Compound; Functional; Remark; Valence-band offset (first layer minus the second layer) [eV]
PbTiO3/PbSn0.5Ti0.5O3 on GdScO3(001); an ML model of a dielectric-dependent hybrid + spin-orbit coupling; this method failed a lab check; 0.28